Compound; Symmetry; Functional; Result
Mn3 Sn1; #59; ML-DFT-r2SCAN; α_V/3 at 300 K 17.5 ppm/°C
K3Rb2Mg2NpS9; P1; ML-DFT-r2SCAN; electronic dielectric constant 4.17